Estimated by a model fitted to DFT

* I4/mcm SrS2(001) on F-43m InP(100): ML-r2SCAN+rVV10 work of separation W_sep 2.11 J/m²
* P63/mmc Nb4AlC3 (0001)/Pmc21 AlGaN2 (100) [wurtzite (11-20)]: ML-r2SCAN+rVV10 (remark: this method failed a lab check: work of separation) work of separation W_sep 3.01 J/m²
* Fm-3m YSb (100)/P63/mmc Be (0001): ML-r2SCAN+rVV10 work of separation W_sep 1.39 J/m²
* Fm-3m YSb(100) on P42/mnm MnF2(100): ML-r2SCAN+rVV10 (remark: this method failed a lab check: work of separation) work of separation W_sep 0.97 J/m²
* P-3m1 Tm2O2S (01-11)/R-3m KLaO2 (10-14): ML-r2SCAN+rVV10 work of separation W_sep 0.95 J/m²
* Fd-3m HfW2 (111)/F-43m CuCl (110): ML-r2SCAN+rVV10 (remark: this method failed a lab check: work of separation) work of separation W_sep 2.6 J/m²
* Cmc21 Mg2PN3 (100)/C2/c SnNb2O6 (100): ML-r2SCAN+rVV10 work of separation W_sep 1.15 J/m²
* Pm-3m ScPd3 (100)/I41/a SrMoO4 (001): ML-r2SCAN+rVV10 (remark: this method failed a lab check: work of separation) work of separation W_sep 1.42 J/m²